Estimates for ideal, clean interfaces

surrogate r²SCAN+rVV10 run on P42/mnm Ti2N(110) on P63/mmc Zr(0001) finished: work of separation W_sep = 3.6 J/m²
surrogate r²SCAN+rVV10 run on molybdenum mononitride (10-10) on a thorium monotelluride (110) substrate finished: work of separation W_sep = 3 J/m²
surrogate r²SCAN+rVV10 run on P4/nmm LaCuOSe(101) on Pmn21 Cu2HgSiS4(110) finished: work of separation W_sep = 0.7 J/m²
surrogate r²SCAN+rVV10 run on tin(110) on a palladium(100) substrate finished: work of separation W_sep = 3.4 J/m²
surrogate r²SCAN+rVV10 run on AuZn(110) on a Nb3Si2(100) substrate finished: work of separation W_sep = 3 J/m²
surrogate r²SCAN+rVV10 run on Fm-3m Cu(100) on Pm-3m ZrRu(100) finished: work of separation W_sep = 3.5 J/m²
surrogate r²SCAN+rVV10 run on lanthanum yttrium oxide (100) on a cesium hexachloroplumbate(IV) (110) substrate finished: work of separation W_sep = 0.9 J/m²
surrogate r²SCAN+rVV10 run on nickel germanide (001) on a Hf3Te2(001) substrate finished: work of separation W_sep = 0.7 J/m²